# Approximate values from a learned model for possibly hypothetical materials (not calculations)

amorphous Sn$_{0.67}$Zn$_{0.13}$Ga$_{0.1}$Al$_{0.1}$O$_{1.77}$; ML-r2SCAN+rVV10 (remark: a learned potential made the glass); gravimetric density: 6.15 g/cm3
monoclinic CuAl(001) on orthorhombic BaSiN$_2$(010); ML-r2SCAN+rVV10 with HSE06 band edges (remark: this method failed a lab check); E$_c$ − E$_F$ at the interface: 2.80 eV